Surrogate-model predictions

Formula, Theory, Remark, Result
Ba3MgNb2O9(11-20)/LiAlGe(110), ML-estimated r2SCAN+rVV10, -, ideal work of separation (W_sep) 1.2 J m⁻²
Sn(100) on SiC(110) (zinc blende structure), ML-estimated r2SCAN+rVV10, this method failed its lab check, separation work 1.83 J m⁻²
P63mc MgTe(11-20) on R-3 BiI3(01-12), ML-estimated r2SCAN+rVV10, -, ideal work of separation (W_sep) 0.4 J m⁻²
Au(100)/SrIn2P2(0001), ML-estimated r2SCAN+rVV10, this method failed a lab check: work of separation, ideal work of separation (W_sep) 2.35 J m⁻²
LaH2(110)/Fe(111), ML-estimated r2SCAN+rVV10, -, ideal work of separation (W_sep) 1.97 J m⁻²
Pm-3m NbIr3(100) on I-42m Cu2ZnGeSe4(101), ML-estimated r2SCAN+rVV10, this method failed a lab check: work of separation, ideal work of separation (W_sep) 2.97 J m⁻²
body-centered cubic W(100)/CaUO4(01-12), ML-estimated r2SCAN+rVV10, this method failed a lab check: work of separation, ideal work of separation (W_sep) 3.32 J m⁻²
rock salt-type NbN(001) covered by Rh(001), ML-estimated r2SCAN+rVV10, "this method has passed no lab check, and failed one on pairs that react", separation work 3.67 J m⁻²
Fm-3m CaTe(100) on P4/nmm LaCuOS(001), ML-estimated r2SCAN+rVV10, -, ideal work of separation (W_sep) 0.89 J m⁻²
cubic TaN(100)/Te2SO7(010), ML-estimated r2SCAN+rVV10, this method failed a lab check: work of separation, ideal work of separation (W_sep) 0.97 J m⁻²
ThNi2(10-11)/ZrNi3(10-10), ML-estimated r2SCAN+rVV10, -, ideal work of separation (W_sep) 3.65 J m⁻²
Fd-3m ZrMo2(110) on Cmcm TlI(010), ML-estimated r2SCAN+rVV10, this method failed a lab check: work of separation, ideal work of separation (W_sep) 1.14 J m⁻²
Cr(100)/MnS(100), ML-estimated r2SCAN+rVV10, this method failed a lab check: work of separation, ideal work of separation (W_sep) 1.6 J m⁻²
C2/m TaSb2(10-1) on Fm-3m NdTe(100), ML-estimated r2SCAN+rVV10, -, ideal work of separation (W_sep) 1.02 J m⁻²
TiAl3(101)/SiO2(100) [I-42d], ML-estimated r2SCAN+rVV10, this method failed a lab check: work of separation, ideal work of separation (W_sep) 2.47 J m⁻²
P-3m1 TiTe2(0001) on Pm-3m ZrIr3(100), ML-estimated r2SCAN+rVV10, -, ideal work of separation (W_sep) 2.01 J m⁻²